FeNi6Ga (P4/mmm) | ML-DFT-r2SCAN | current spin polarization 62 %
Sr3MnN3 (strontium manganese nitride) (P63/m) | ML-DFT-r2SCAN | current spin polarization 99 %
intermetallic Co4NiPt3 (Immm) | ML-DFT-r2SCAN | current spin polarization 50 %
CuMg6CoO8 (copper magnesium cobalt oxide) (P4/mmm) | ML-r²SCAN+U | current spin polarization 87 %
Au1 Ge2 Mn1 Ni4 (Cm) | ML-DFT-r2SCAN | current spin polarization 44 %
Ca6IrAs (P-31m) | ML-r²SCAN+rVV10 | current spin polarization -7 %
intermetallic Zr7Al12Cu5 (P1) | ML-DFT-r2SCAN | current spin polarization 0 %
ScTaTiVFe8 (F-43m) | ML-DFT-r2SCAN | current spin polarization 14 %
K4 Mn2 S3 Te3 (P-3m1) | ML-r²SCAN+rVV10 | current spin polarization 98 %
ScRhCuZn (F-43m) | ML-DFT-r2SCAN | current spin polarization 7 %
Al2 Co6 Ni17 S34 W4 (C2/m) | ML-DFT-r2SCAN | current spin polarization -7 %
intermetallic Ti3Mn2Fe4Cu18 (Fmmm) | ML-DFT-r2SCAN | current spin polarization 27 %
As1 Cr1 Si4 (P2) | ML-DFT-r2SCAN | current spin polarization -61 %
intermetallic V3Mn2Al3 (Immm) | ML-DFT-r2SCAN | current spin polarization 24 %
intermetallic Lu2CuGa3 (P3m1) | ML-DFT-r2SCAN | current spin polarization 13 %
Cu3MnSe4 (P-43m) | ML-DFT-r2SCAN | current spin polarization 96 %
intermetallic Ti4Pt5Cu (P21) | ML-DFT-r2SCAN | current spin polarization 2 %
CeMg4Al8 (I4/mmm) | ML-DFT-r2SCAN | current spin polarization -13 %
intermetallic ZrTaMo4 (R3m) | ML-DFT-r2SCAN | current spin polarization -9 %
Y9Mg2Cr3S8 (yttrium magnesium chromium sulfide) (Pma2) | ML-DFT-r2SCAN | current spin polarization -7 %
Al1 Cu4 Fe1 In7 Ni1 (P4/mmm) | ML-DFT-r2SCAN | current spin polarization 32 %
intermetallic ZrUTi8Al10 (C2/c) | ML-DFT-r2SCAN | current spin polarization -12 %
Eu3 Ga3 Ir1 Mn2 O15 (P4mm) | ML-r²SCAN+U | current spin polarization 100 %
Ni5Ga (C2/m) | ML-DFT-r2SCAN | current spin polarization 51 %
intermetallic Sn4RuCo (P4/mmm) | ML-DFT-r2SCAN | current spin polarization 26 %
intermetallic Hf3Co8Ni (R3m) | ML-DFT-r2SCAN | current spin polarization 46 %
intermetallic Sc6Cu2Rh (Immm) | ML-DFT-r2SCAN | current spin polarization 1 %
Mn3Pt4Si (manganese platinum silicide) (I4/mmm) | ML-DFT-r2SCAN | current spin polarization 23 %
ThCu2Ge2 (thorium copper germanide) (C2/m) | ML-DFT-r2SCAN | current spin polarization 6 %
intermetallic Rh3ZnIr3 (R-3m) | ML-DFT-r2SCAN | current spin polarization 3 %
CrAg3 (P63/mmc) | ML-DFT-r2SCAN | current spin polarization 18 %
Ca1 Cu2 Hg4 Se8 Sn3 (Cmcm) | ML-r²SCAN+rVV10 | current spin polarization 5 %